Rough figures, taken from calculations and perturbed at random.

For the binding energy (positive if they attract) (Sc_Hf(+1) + Ti_Hf(+1) → Sc_Hf–Ti_Hf(+2)) for the complex formed by a Sc atom occupying a Hf lattice site and a Ti atom occupying a Hf lattice site in ferroelectric orthorhombic hafnium oxide (remark: the host may rearrange around Sc_Hf–Ti_Hf(+2); the host may rearrange around Sc_Hf(+1)), the approximate HSE06 value is about -0.04 eV.
For the binding energy (positive if they attract) (N_O(+2) + v_Y(0) → N_O–v_Y(+2)) of N on O's site next to a vacancy of Y in cubic Y2O3 (Ia-3), approximate HSE06 yields about 5.4 eV.
Question: For the complex formed by a substitutional Ga dopant and a substitutional Sn dopant in diamond cubic silicon, what is the binding energy (positive if they attract) (Fermi level at mid-gap) in approximate HSE06? Answer: about -0.5 eV.
Property: binding energy (positive if they attract) (In_Ga(0) + Li_Ga(-2) → In_Ga–Li_Ga(-2)); system: the complex formed by an In atom occupying a Ga lattice site and a Li atom occupying a Ga lattice site in wurtzite gallium nitride (P6$_3$mc); approximate HSE06 value: -0.1 eV.
For the complex formed by a Hf atom occupying an Al lattice site and interstitial O in α-alumina (R$\bar{3}$c), we find the approximate r2SCAN binding energy (positive if they attract) (Hf_Al(+1) + O_i(-2) → Hf_Al–O_i(-1)) to be about 2.35 eV.
When the complex formed by a Li atom occupying a Ga lattice site and a Mg atom occupying a Ga lattice site in wurtzite gallium nitride (P6$_3$mc) (remark: the host may rearrange around Li_Ga–Mg_Ga(+1)) is treated with approximate HSE06, the binding energy (positive if they attract) (Fermi level at the valence band's top) is 1.6 eV.
When Ba on Hf's site next to S on O's site in monoclinic HfO2 (P21/c) is treated with approximate PBE0, the binding energy (positive if they attract) (Ba_Hf(-2) + S_O(+2) → Ba_Hf–S_O(0)) is 2.4 eV.
Here the binding energy (positive if they attract) (Fermi level at the valence band's top) for the complex formed by a B atom occupying a C lattice site and a B atom occupying a C lattice site in zinc-blende silicon carbide is given by approximate HSE06 as 0.89 eV.
Based on approximate PBE0, the binding energy (positive if they attract) (S_N(+1) + v_N(+3) → S_N–v_N(+4)) for the complex formed by a S atom occupying a N lattice site and a N vacancy in wurtzite aluminum nitride (remark: S_N–v_N(+4) may not be converged) is estimated at about -1.01 eV.
In this work, the binding energy (positive if they attract) (Sn_In(+1) + v_O(+2) → Sn_In–v_O(+3)) for the complex formed by a Sn atom occupying an In lattice site and an O vacancy in IGZO (P2/m, chemically ordered alloy) at the approximate HSE06 level is -0.90 eV.
Approximate r2SCAN binding energy (positive if they attract) (Al_Sn(-1) + N_O(+4) → Al_Sn–N_O(+3)) for the complex formed by an Al atom occupying a Sn lattice site and a N atom occupying an O lattice site in rutile tin dioxide (remark: Al_Sn–N_O(+3) has rearranged away from the named sites; N_O(+4) may not be converged; the host may rearrange around N_O(+4)): about 3.56 eV.
The binding energy (positive if they attract) (Fermi level at the valence band's top) for the complex formed by a F atom occupying an O lattice site and a Hf atom occupying an Al lattice site in α-alumina (R$\bar{3}$c), according to approximate HSE06, is -0.97 eV.
This section concerns Mg on B's site next to interstitial H in h-BN (P63/mmc), whose binding energy (positive if they attract) (Mg_B(0) + H_i(+1) → Mg_B–H_i(+1)) in approximate HSE06 is 2.48 eV.
At the approximate r2SCAN level, the binding energy (positive if they attract) (N_O(-1) + v_O(-2) → N_O–v_O(-3)) for the complex formed by a N atom occupying an O lattice site and an O vacancy in zirconium silicate (I4$_1$/amd) is about -0.58 eV.
If you need the binding energy (positive if they attract) (S_Si(0) + Ni_i(0) + e⁻ → S_Si–Ni_i(-1)) for S on Si's site next to interstitial Ni in diamond cubic Si (Fd-3m) (remark: S_Si–Ni_i(-1) has rearranged away from the named sites), approximate HSE06 gives about 0.65 eV.
